ML estimates for known or invented materials:

[ML-r²SCAN+U] Cr2LaF8 [P-1], at 300 K: κ-weighted median phonon relaxation time = 3.06 ps
[ML-r²SCAN+U] orthorhombic Li1 Mn4 O8 [P212121], absolute temperature 300 K: κ-weighted median phonon relaxation time = 15.5 ps
[ML-r²SCAN+rVV10] CdZnSe2 [R3m], at 300 K: κ-weighted median phonon relaxation time = 33.5 ps
[ML-DFT (r2SCAN)] tetragonal Ba1 Bi2 O4 [I4cm], absolute temperature 300 K: κ-weighted median phonon relaxation time = 7.4 ps
[ML-r²SCAN+U] rhombohedral Cu2 Fe1 O6 Ru1 [R3], absolute temperature 300 K: κ-weighted median phonon relaxation time = 8.8 ps
[ML-DFT (r2SCAN)] cubic Al5 O12 Y3 [Ia-3d], absolute temperature 300 K: κ-weighted median phonon relaxation time = 23.2 ps
[ML-DFT (r2SCAN)] tetragonal K4 O12 Zr5 [I-4m2], absolute temperature 300 K: κ-weighted median phonon relaxation time = 3.86 ps
[ML-r²SCAN+rVV10] Sr4GeP4 [P-43n], at 300 K: κ-weighted median phonon relaxation time = 26.3 ps